Compound; Space group; Functional; Formation energy per atom [eV atom⁻¹]
Mn2CoSb3S3; P213; ML-HSE06; -0.49
Pd2Dy5Se2; Cmce; ML-r2SCAN+rVV10; -1.30
Sc2Ba3O5Br2; I4/mmm; ML-r2SCAN+rVV10; -3.34
NbV15Si8O56; R3; ML-r2SCAN+D4; -2.64